Machine-learning estimates, not calculations

| Formula | Functional | Remark | Ideal work of separation [J/m2] |
|---|---|---|---|
| tetragonal ZrSiS(001) deposited on antifluorite Na2Te(111) | ML-estimated r2SCAN+rVV10 | this method failed a lab check: work of separation | 0.3 |
| Pnma PdSi(101) on I4/mcm Zr2Ni(211) | ML-estimated r2SCAN+rVV10 | - | 3.6 |